crystal	space group	method	mean sound speed [km/s]
Fe₂PdPtRh₂	C2/m	ML-DFT (r2SCAN)	2.86
CaTiNi₂Cu₂Al₂	P-4m2	ML-DFT (r2SCAN)	3.30